1. TiCu on AlSb(001): ML-r2SCAN with HSE06 band edges (remark: this method failed a lab check) n-type SBH 0.89 eV
2. La4Rh3 on aluminum nitride (10-10): ML-r2SCAN with HSE06 band edges (remark: this method failed a lab check) n-type SBH 2.63 eV
3. Ni2In on In2AsP(001): ML-r2SCAN with HSE06 band edges (remark: this method failed a lab check) n-type SBH -0.02 eV
4. nickel monoboride on diamond(110): ML-r2SCAN with HSE06 band edges (remark: this method failed a lab check) n-type SBH 4.43 eV
5. TiRu on germanium(110): ML-r2SCAN with HSE06 band edges (remark: this method failed a lab check) n-type SBH 0.48 eV
6. Au3In on aluminum nitride (10-10): ML-r2SCAN with HSE06 band edges (remark: this method failed a lab check) n-type SBH 2.94 eV
7. Zr6FeAl2 on gallium arsenide (001): ML-r2SCAN with HSE06 band edges (remark: this method failed a lab check) n-type SBH 0.45 eV
8. ScIr on Si(110), with segregated Ge: ML-r2SCAN with HSE06 band edges (remark: this method failed a lab check) n-type SBH 0.34 eV
9. HfOs on germanium(001): ML-r2SCAN with HSE06 band edges (remark: this method failed a lab check) n-type SBH 0.43 eV
10. lanthanum tristannide on gallium antimonide (001): ML-r2SCAN with HSE06 band edges (remark: this method failed a lab check) n-type SBH 0.11 eV
11. Tb on AlGaN2(000-1): ML-r2SCAN with HSE06 band edges (remark: this method failed a lab check; 4f levels left out) n-type SBH 1.63 eV
12. Ta3Sn on O-terminated diamond(001): ML-r2SCAN with HSE06 band edges (remark: this method failed a lab check) n-type SBH 3.05 eV
13. calcium monosilicide on F-terminated diamond(111): ML-r2SCAN with HSE06 band edges (remark: this method failed a lab check) n-type SBH 0.44 eV
14. CaBi2 on BAs(001): ML-r2SCAN with HSE06 band edges (remark: this method failed a lab check) n-type SBH 1.27 eV
15. Ru2B3 on O-terminated diamond(001): ML-r2SCAN with HSE06 band edges (remark: this method failed a lab check) n-type SBH 3.25 eV
16. Y3Au2 on silicon(001): ML-r2SCAN with HSE06 band edges (remark: this method failed a lab check) n-type SBH 0.13 eV